Estimated by a model fitted to DFT

Crystal	Symmetry	System	Functional	Remark	Result
2H-aluminium nitride	-	Ga<sub>N</sub>–Ni<sub>i</sub>	ML-estimated DFT-HSE06	shallow levels aren't counted	E<sub>c</sub> − ε(+/2+) 3.77 eV
monoclinic HfO2	P21/c	P on Hf's site next to Y on Hf's site	estimated DFT-HSE06	shallow levels aren't counted	E<sub>c</sub> − ε(4−/2−) 0.4 eV